Surrogate-model predictions

Within ML-r²SCAN+rVV10, a film of F-43m GaP(110) on P-4m2 Si3Ge(110) [diamond structure (100)] is found to have a work of separation W_sep of 1.83 J/m^2.
the Hf(0001)–RhSi(001) (FeSi structure) interface was studied in ML-r²SCAN+rVV10 (remark: this method has passed no lab check, and failed one on pairs that react), where its work of separation W_sep equals 4.03 J/m^2.